Surrogate-model predictions

Task: estimate the ML-predicted HSE06 result for an interstitial O atom and one Lu atom in place of a host Hf atom on neighbouring sites in monoclinic HfO2 (remark: shallow levels aren't counted).
Answer: (+1/0) level measured from the valence band maximum 1.19 eV

Q: What does ML-HSE06 give for the first-neighbour pair formed by the Co interstitial and one H atom in an interstitial position in α-quartz GeO2 (remark: shallow levels aren't counted)?
A: The (+3/+2) level measured from the valence band maximum is 1.53 eV.

Task: estimate the ML-HSE06 result for Mo at a site normally held by Ga paired with the C_i defect at nearest-neighbour distance in β-Ga2O3 [C2/m] (remark: shallow levels aren't counted).
Answer: ε(+4/+3) referenced to the valence band edge 1.41 eV

Task: estimate the ML-predicted HSE06 result for an extra Na atom between lattice sites paired with a vacancy on the Si sublattice at nearest-neighbour distance in Si-I (remark: shallow levels aren't counted).
Answer: position of the 0/-1 level above the VBM 0.69 eV